| formula | symmetry | system | theory | result |
|---|---|---|---|---|
| LaPd3Se | Cmcm | - | ML-r²SCAN | bare intraband plasma frequency ħω_p 3.0 eV |
| CsBiTa2O7 | Pmc21 | - | ML-r²SCAN | electron DOS mass m$_{de}$ 1.4 m_0 |
| C30H32N2O2Se2Si2 | P-1 | - | ML-r2SCAN+rVV10 | hole DOS effective mass 7 m_0 |
| Y2Mo3O12 | Pba2 | Sr on Y's site | ML-r2SCAN, against HSE06's band edges | depth of the deepest CTL from the closest band edge 1.2 eV |